{"formula": "β-Al2O3/β-Al0.75In0.5Ga0.75O3 heterojunction on a (−201) β-Ga2O3 substrate", "xc": "an ML model of a dielectric-dependent hybrid + spin-orbit coupling", "remark": "this method failed a lab check", "electron barrier from the first layer into the second [eV]": -1.54}
{"formula": "PbTiO3/PbHf0.5Ti0.5O3 heterojunction on a (001) PbSnO3 substrate", "xc": "an ML model of a dielectric-dependent hybrid + spin-orbit coupling", "remark": "this method failed a lab check", "electron barrier from the first layer into the second [eV]": 0.75}
{"formula": "NaTa0.25Sb0.75O3/YGaO3 heterojunction on a (001) BaSnO3 substrate", "xc": "an ML model of a dielectric-dependent hybrid + spin-orbit coupling", "remark": "this method failed a lab check", "electron barrier from the first layer into the second [eV]": 2.23}
{"formula": "Ca0.5Pb0.5HfO3/SrZr0.75Hf0.25O3 on BaZr0.25Ti0.75O3(001)", "xc": "an ML model of a dielectric-dependent hybrid + spin-orbit coupling", "remark": "this method failed a lab check", "electron barrier from the first layer into the second [eV]": 0.11}
{"formula": "KTa0.5Sb0.5O3/LaAl0.25In0.75O3 heterojunction on a (001) SrZr0.5Ti0.5O3 substrate", "xc": "an ML model of a dielectric-dependent hybrid + spin-orbit coupling", "remark": "this method failed a lab check", "electron barrier from the first layer into the second [eV]": 1.06}
{"formula": "β-(Al0.375Ga0.625)2O3/β-Al0.5In0.25Ga1.25O3 heterojunction on a (010) β-Ga2O3 substrate", "xc": "an ML model of a dielectric-dependent hybrid + spin-orbit coupling", "remark": "this method failed a lab check", "electron barrier from the first layer into the second [eV]": -0.55}
{"formula": "Ba0.5Sr0.5Sn0.25Ge0.75O3/KNbO3 heterojunction on a (001) GdScO3 substrate", "xc": "an ML model of a dielectric-dependent hybrid + spin-orbit coupling", "remark": "this method failed a lab check", "electron barrier from the first layer into the second [eV]": 0.69}
{"formula": "CaGeO3/KNbO3 heterojunction on a (001) SrZr0.25Hf0.75O3 substrate", "xc": "an ML model of a dielectric-dependent hybrid + spin-orbit coupling", "remark": "this method failed a lab check", "electron barrier from the first layer into the second [eV]": -0.11}
{"formula": "SrSnO3/CaSnO3 heterojunction on a (001) PbSnO3 substrate", "xc": "an ML model of a dielectric-dependent hybrid + spin-orbit coupling", "remark": "this method failed a lab check", "electron barrier from the first layer into the second [eV]": 0.21}
{"formula": "β-Al0.5In0.25Ga1.25O3/β-(Al0.25Ga0.75)2O3 heterojunction on a (010) β-Al0.25In0.5Ga1.25O3 substrate", "xc": "an ML model of a dielectric-dependent hybrid + spin-orbit coupling", "remark": "this method failed a lab check", "electron barrier from the first layer into the second [eV]": 0.17}
{"formula": "Ba0.5Pb0.5Hf0.25Sn0.75O3/In0.5Bi0.5LuO3 on Ba0.5Pb0.5TiO3(001)", "xc": "an ML model of a dielectric-dependent hybrid + spin-orbit coupling", "remark": "this method failed a lab check", "electron barrier from the first layer into the second [eV]": 1.04}
{"formula": "PbHfO3/KSbO3 heterojunction on a (001) SrSnO3 substrate", "xc": "an ML model of a dielectric-dependent hybrid + spin-orbit coupling", "remark": "this method failed a lab check", "electron barrier from the first layer into the second [eV]": -3.02}